Neural-network predictions for known or invented materials (not first-principles results):

an ML model of a dielectric-dependent hybrid + SOC gives the β-AlGaO3/β-In0.5Al1.5O3 heterojunction, pseudomorphic on β-Al1.25Ga0.75O3(001) (remark: this method failed a lab check) a hole barrier from the first layer into the second of 0.0 eV.